Estimated by a model fitted to DFT

Br substituting for N next to one Sn atom in place of a host Si atom in β-Si3N4 was studied in ML-HSE06 (remark: shallow levels aren't counted), where its energy of the 0/-2 transition above the valence band top equals 4.63 eV.

Within estimated r2SCAN, diffusing C interstitials, q = -1 in Ge in Fd-3m (diamond-cubic) is found to have a migration barrier of 0.48 eV.

Within ML-predicted HSE06, interstitial H immediately neighbouring the Re-on-Hf substitution in monoclinic HfO2 in P21/c is found to have a binding energy (Fermi level at the host's own trapped hole's level) of -0.56 eV.

The first-neighbour pair formed by the Sn-on-Sc substitution and the H interstitial in bixbyite Sc2O3 was studied in ML-HSE06, where its energy released by the reaction Sn_Sc(+1) + H_i(+1) → Sn_Sc–H_i(+2) equals -0.24 eV.